# Estimates from a network trained on simulations for possibly hypothetical materials

wurtzite-derived Mg$_2$PN$_3$
functional: ML-HSE06 with spin-orbit coupling where it matters, over all directions
average electron effective mass: 0.45 m0

C2/m Nb2Se(001) on Cmc21 Y3GaO6(110)
functional: ML-r2SCAN+rVV10 with HSE06 band edges
remark: this method failed a lab check
n-type SBH: 1.76 eV

Si$_3$Bi gate on amorphous SiO$_2$
functional: ML-r2SCAN meta-GGA
remark: a learned potential made the glass
unrelaxed work of adhesion: 0.34 J/m^2

V$_4$WRh [#12]
functional: ML-r2SCAN meta-GGA
G: 100 GPa